## BaSiTeO6 (P312, no. 149)
ML-DFT-r2SCAN results
mean κ_lat at 300 K with no phonon–isotope scattering (r2SCAN phonon BTE): 9.1 W/m-K